Predictions of a model fitted to DFT (not calculations).

At the ML-DFT (r2SCAN) level, monoclinic Ba$_3$NiC$_4$ in C2/m, no. 12 shows a hyperbolic bandwidth of 0.000 eV. According to ML-DFT (r2SCAN), orthorhombic Sc$_8$Co$_3$Ir$_3$Pt$_2$ in Pmm2, no. 25 has a hyperbolic bandwidth of 0.000 eV. According to ML-DFT (r2SCAN), tetragonal Pd$_{12}$Cu$_3$Bi in P4/mmm, no. 123 has a hyperbolic bandwidth of 0.000 eV. At the ML-r²SCAN+rVV10 level, rhombohedral Y$_2$PbAs in R$\bar{3}$m, no. 166 shows a hyperbolic bandwidth of 0.000 eV. According to ML-DFT (r2SCAN), orthorhombic Cu$_3$Te$_2$ in Ibam, no. 72 has a hyperbolic bandwidth of 0.000 eV. At the ML-DFT (r2SCAN) level, La2Li7Al in P-4m2 shows a hyperbolic bandwidth of 0.000 eV. According to ML-DFT (r2SCAN), rhombohedral Al$_4$RhCu$_3$ in R$\bar{3}$m, no. 166 has a hyperbolic bandwidth of 0.000 eV. At the ML-DFT (r2SCAN) level, tetragonal Zr$_5$Pd$_4$Sn in P4/mmm, no. 123 shows a hyperbolic bandwidth of 0.000 eV. According to ML-DFT (r2SCAN), hexagonal Zn$_{35}$In$_5$Sn$_{24}$B$_8$ in P6$_3$/mcm, no. 193 has a hyperbolic bandwidth of 0.000 eV. At the ML-DFT (r2SCAN) level, orthorhombic Mg$_{16}$CuAg$_7$Pt$_4$ in Pmmn, no. 59 shows a hyperbolic bandwidth of 0.000 eV. At the ML-DFT (r2SCAN) level, Ba2Pd6InZn in R-3m shows a hyperbolic bandwidth of 0.000 eV. According to ML-DFT (r2SCAN), tetragonal Sc$_4$Rh$_3$Ga in P4/mmm, no. 123 has a hyperbolic bandwidth of 0.000 eV. At the ML-DFT (r2SCAN) level, La2GaFe2Pt5Rh in P63/mmc shows a hyperbolic bandwidth of 0.000 eV. According to ML-DFT (r2SCAN), AlGaSn2Pt14Cl2 in Pm has a hyperbolic bandwidth of 0.000 eV. At the ML-DFT (r2SCAN) level, monoclinic Y$_2$GaSi in P2$_1$/m, no. 11 shows a hyperbolic bandwidth of 0.001 eV. At the ML-DFT (r2SCAN) level, orthorhombic SrPtIn$_4$ in Pmma, no. 51 shows a hyperbolic bandwidth of 0.000 eV.